We used a machine-learned model to estimate what the named method would give for every value below; these are not calculations or measurements. Some random noise has been added.

According to ML-r2SCAN, the interfacial work of separation for Ni(001) on LiTaO3(11-20) (lithium niobate structure) with a sheet density of 2.5e14 S atoms per cm² trapped beneath the film (remark: not checked against measurements) equals 0.6 J/m².
The short answer is that the ML-HSE06 pair binding strength (energy by which the neutral pair lies below its separate neutral constituents) for the first-neighbour pair formed by the Cd_Si substitutional defect and Cr occupying one Si site in SiGe is 0.66 eV.
Here the segregation energy (minimum dopant energy over interface sites minus its energy within the semiconductor) for the VPt2/Si(110) interface with an extra vanadium atom between lattice sites (remark: an idealized interface) is given by ML-r2SCAN as -1.4 eV.
For a system consisting of an extra F atom between lattice sites at the buried interface of Hf-covered Ge(110) (remark: an idealized interface), the ML-r2SCAN dopant segregation energy (positive if the dopant prefers the semiconductor interior to every interface site) is -1.0 eV.
The ML-HSE06 number for the neutral complex binding energy of the Co_Si substitutional defect and Ba on the Si sublattice side by side in silicon is 1.8 eV.
At the ML-r2SCAN level, the work of adhesion (energy per area to part the interface into relaxed surfaces, leaving the impurity where the energy is lower) for Fe(110) bonded to O-ended PdCoO2(0001) (delafossite structure) with O at 0.42 monolayer coverage in between (remark: not checked against measurements) is 0.9 J/m².
[ML-r2SCAN+rVV10] The work of adhesion (energy per area to part the interface into relaxed surfaces, leaving the impurity where the energy is lower) for TiAl(101) on Pd-ended PdCoO2(0001) (delafossite structure) with O at a coverage of 0.60 ML where the two meet (remark: this method has passed no lab check, and failed one on pairs that react) is 4.0 J/m².
For an overlayer of Ir(001) on RuB2(110) (ruthenium diboride structure) with 0.58 ML of F at the buried interface (remark: this method has passed no lab check, and failed one on pairs that react), ML-r2SCAN+rVV10 gives the relaxed adhesion energy (work per area to split the interface, minimized over which surface keeps the impurity) as 0.4 J/m².
As for a single P atom replacing Si at the plane of contact between RuO2 and Si(110) (remark: an idealized interface), the segregation energy (best interface site versus semiconductor bulk, negative values favour pile-up) with ML-r2SCAN comes out at -0.61 eV.
For CuAu(101) on rock salt-type LiF(001) with O at 2.5 atoms per nm² where the two meet (remark: not checked against measurements), the relaxed separation work (lower of the values for leaving the impurity on the film or on the substrate) at the ML-r2SCAN level of theory is about 0.2 J/m².
The ML-HSE06 data give the defect-pair binding energy (all species neutral, positive for attraction) for a pair of adjacent defects in silicon comprising the Se_Si substitutional defect and the N_i defect as 1.5 eV.
For Be on the Si sublattice at an interface site in the PdSi/Si(110) stack (remark: an idealized interface), the segregation energy (dopant energy at the best interface site minus that inside the semiconductor) at the ML-r2SCAN level of theory is -1.41 eV.
Evaluating the pair binding energy (energy of the isolated neutral defects minus that of the neutral pair) for Sc at an interstitial site next to a single Mn interstitial in Cu2O (Pn-3m) with ML-HSE06 gives 2.39 eV.
At the ML-r2SCAN+rVV10 level, the relaxed film-substrate work of separation for Ti(0001) deposited over 12.8 atoms of H per square nanometre on VSi-ended V3Si(001) (A15 structure) (remark: this method has passed no lab check, and failed one on pairs that react) is 3.51 J/m².
Going by ML-HSE06, the complex binding energy (sum of the two neutral formation energies minus that of the neutral pair) for Br at a site normally held by Se with Sn substituting for W as its nearest neighbour in bulk 2H-WSe2 should be 1.8 eV.
For the Zr interstitial at the junction of Sc and Si(001) (remark: an idealized interface), the segregation energy (minimum dopant energy over interface sites minus its energy within the semiconductor) expected from ML-r2SCAN is about -1.5 eV.
